Estimates for ideal, clean interfaces

thallium(0001)/hafnium monosilicide (111) (FeB type) was studied in ML-predicted r²SCAN+rVV10 (remark: this method has passed no lab check, and failed one on pairs that react), where its work of separation (WoS) equals 1.36 J m⁻².
CaCd2Sb2(10-11) [P-3m1] with a Gd3GaO6(110) [Cmc21] overlayer was studied in ML-predicted r²SCAN+rVV10, where its work of interfacial separation equals 0.69 J m⁻².
Ti3AlN(110) [Pm-3m] with a LaRh(111) [Cmcm] overlayer was studied in ML-predicted r²SCAN+rVV10, where its work of interfacial separation equals 3.23 J m⁻².
Within ML-predicted r²SCAN+rVV10, P6/mmm ZrB2(11-20) on Pm-3n W(100) is found to have a work of interfacial separation of 5.14 J m⁻².
Within ML-predicted r²SCAN+rVV10, Co2MnSi(110) [Fm-3m] with a NbGa3(001) [I4/mmm] overlayer is found to have a work of interfacial separation of 3.61 J m⁻².
rubidium iodide (110) [Fm-3m] with a Pd5B2(100) [C2/c] overlayer was studied in ML-predicted r²SCAN+rVV10 (remark: this method failed a lab check: work of separation), where its work of interfacial separation equals 0.72 J m⁻².
Within ML-predicted r²SCAN+rVV10, boron subarsenide (10-11) [R-3m] with a Cu3Au(100) [Pm-3m] overlayer (remark: this method failed a lab check: work of separation) is found to have a work of interfacial separation of 3.24 J m⁻².
Within ML-predicted r²SCAN+rVV10, Rb2PtS2(001) [Immm] with a molybdenum phosphide (10-10) [P-6m2] overlayer (remark: this method failed a lab check: work of separation) is found to have a work of interfacial separation of 0.62 J m⁻².